Neural-network predictions for possibly hypothetical materials.

With ML-r2SCAN, we obtain for FrRb5Zn2O5 [Cm, #8] a hole mass of 14.2 m_e.
Calculations on SrSn3Ge4Te2S6 [P4/mmm, #123] with ML-HSE06, on the structure from r²SCAN+rVV10 yield an electronic permittivity in HSE06 of 21.9.
Calculations on amorphous Si0.41Ta0.41Y0.18O1.93N0.12 with an ML model of a learned potential yield a density of 5.04 g/cm³.
Calculations on KCl (100) on an AgLaOS (001) substrate with ML-r²SCAN+rVV10 with HSE06 band edges yield a valence offset (film less substrate) of -3.19 eV.
With ML-r2SCAN, we obtain for the Co2NiGe (110) surface [Fm-3m, #225] an adsorption energy of S by r2SCAN of -2.24 eV.
Calculations on the Ba2TiRuO6 (11-20) surface [R-3m, #166] with ML-r2SCAN yield a surface energy of 1.07 J/m².
Calculations on AuIn2 on Si(111) with ML-r2SCAN yield an interface energy of 0.77 J/m².
Calculations on amorphous Hf0.63Si0.2Y0.17O1.17N0.5 with ML-r²SCAN+rVV10 (remark: a learned potential made the glass) yield a Young's modulus of 140 GPa.
Calculations on the In_Sn defect in SnTe (tin telluride) [Pnma, #62] with ML-DD-RSH-CAM (remark: further charges may be stable) yield a transition level above valence band (0/-1) of 0.04 eV.
Calculations on the Rh2Pd2ZnIn3 (110) surface [Pn-3m, #224] with an ML model of the study of adsorption in HSE06 (starting from r²SCAN's structures) yield an adsorption energy of CO by HSE06 of -1.73 eV.
Calculations on TiAl(101) on Mo-ended Mo3Si(110) (A15 structure) with ML-r²SCAN+rVV10 (remark: this method failed a lab check) yield a work of separation of 4.21 J/m².
With ML-r2SCAN, we obtain for the neutral Vac_Ag defect in LaAg3Ga2 [P6/mmm, #191] (Ag-rich) a defect formation energy of 0.65 eV.
Calculations on Nb2FeC [R-3m] with ML-PBEsol yield an energy of formation of -0.28 eV per atom.
Calculations on LiTa3O8 (010) on a GaAs (100) substrate with ML-r²SCAN+rVV10 with HSE06 band edges yield a valence offset (film less substrate) of -4.16 eV.
Calculations on Ba3Ti2O7 [Imm2, #44] with ML-r2SCAN yield a shear modulus of 52 GPa.
With ML-r²SCAN+rVV10 with HSE06 band edges, we obtain for La2SiO5 (10-1) on a hexagonal BN (0001) substrate a valence offset (film less substrate) of -0.26 eV.
Calculations on amorphous TiO2–La2O3 (90.7 mol% TiO2, 9.3 mol% La2O3) with ML-r²SCAN with HSE06's shift (remark: a learned potential made the glass; this method failed a lab check) yield a predicted Tauc gap of 4.13 eV.
With ML-r²SCAN+rVV10 with HSE06 band edges, we obtain for the Mg_In defect in Ba3InSe4Br [I4/mcm, #140] (remark: further charges may be stable) a transition level above valence band (+1/0) of 0.55 eV.
With ML-HSE06 + SOC, we obtain for GaSb/Hg0.3125Cd0.6875S0.375Se0.625 on AlSb(001) (remark: this method failed a lab check) an electron barrier from the first layer into the second of -0.79 eV.
Calculations on Te/Pt site exchange in TePt4O3 [P-3m1, #164] (charge: 0) with ML-r2SCAN yield an energy to exchange two nearby atoms of 2.02 eV.
Calculations on Ca3Al3N5 [P1] with ML-GW (G0W0@r²SCAN) yield a predicted band gap of 4.22 eV.
With ML-r2SCAN, we obtain for Y3Ni4Ge13 [Pm-3n, #223] an energy of formation of -0.34 eV per atom.
Calculations on the Sc5CuSe5 (101) surface [C2/m, #12] with ML-r2SCAN yield a surface energy of 0.58 J/m².
With ML-r²SCAN+rVV10, we obtain for the Pt (111)/C (0001) (graphite type) interface (remark: this method failed a lab check) a work of separation of 0.60 J/m².